formula & symmetry & system & functional & remark & result \\
\hline
BaSi₆ deposited on CdS (101̄0) & - & - & ML-r2SCAN with HSE06 band edges & this method failed a lab check & Schottky barrier Φ_n -0.2 eV \\
Co2S & C2/c & - & ML-DFT-r2SCAN & - & ħω_p (r²SCAN) 1.9 eV \\
La5Rh2Ga5 & P21212 & - & ML-DFT-r2SCAN & - & plasma energy 2.0 eV \\
In0.1875Al0.6875Ga0.125As/GaAs on In0.215Ga0.785As(001) & - & - & ML-HSE06 with spin–orbit coupling & this method failed a lab check & valence-band offset (In₀.₁₈₇₅Al₀.₆₈₇₅Ga₀.₁₂₅As minus GaAs) -0.4 eV \\
Nb3SeIBr6 & P3m1 & - & ML-r2SCAN+rVV10 & - & effective mass (holes) 8 m_e \\
Zn₂BaGe₂O₇ & Cmcm, orthorhombic & missing oxygen atom, in the growth that favours it most & ML-r2SCAN with HSE06 band edges & further charges may be stable & formation energy with the Fermi level at midgap 0.7 eV \\
amorphous Sb16Ge16As12Se56 & - & - & an ML model of a learned potential & - & ρ_mass 4.6 g/cm^3 \\
Sc₃BiO₆ & P2₁2₁2₁, orthorhombic & (100) slab, from the bulk band edges & ML-DFT-r2SCAN & - & VBM depth below vacuum 5.2 eV \\
YMg₂SbO₆ & R3, rhombohedral & (101̄4) slab & ML-DFT-r2SCAN & - & surface energy 1.5 J m-2 \\
ordered CdSe₀.₂₅S₀.₇₅ & R3m, rhombohedral & - & ML-DFT-HSE06 & - & predicted bandgap energy 1.7 eV \\
glassy Li₀.₄₁Si₀.₃₈Al₀.₁₆B₀.₀₅O₁.₂₈ & - & - & ML-r2SCAN+rVV10 & a learned potential made the glass & Young's modulus of elasticity 73 GPa \\
Ca3WO6 & P21/c & (010) surface, from the bulk band edges & ML-DFT-HSE06 & - & VBM depth below vacuum 7.5 eV \\